Formula & Symmetry & System & Method & Remark & Result \\
\hline
V$_5$N$_2$ & C2/m, #12 & (13$\bar{1}$) face & ML-DFT (r2SCAN) & - & electron work function 3.80 eV \\
B & P42/ncm & - & ML-r2SCAN+rVV10 & - & bulk modulus B$_0$ 226 GPa \\
Mn$_2$Ni$_6$PbTe$_3$O$_{18}$ & R3m, #160 & - & ML-r2SCAN+U & - & electron effective mass m* 0.87 m₀ \\
AuCuBa & P6$_3$/mmc, #194 & (20$\bar{2}$1) face & ML-r2SCAN+rVV10 & - & electron work function 2.74 eV \\
CdAgSI & Pmma, #51 & vacancy-mediated silver self-diffusion, ion charge: 1, path: the easiest & ML-r2SCAN+rVV10 on a learned potential's paths & - & activation energy for migration 0.26 eV \\
Mo5Ga4 & I4/mmm & - & ML-DFT (r2SCAN) & - & plasma frequency ω$_p$ 3.26 eV \\
ScIn$_3$/ZnS(001) interface & - & - & ML-DFT (r2SCAN) & - & interfacial energy γ -0.22 J/m2 \\
interface between Ca(111) and orthorhombic perovskite-structured LaScO$_3$(100) & - & - & ML-r2SCAN+rVV10 & this method failed a lab check & ideal work of separation 1.20 J/m2 \\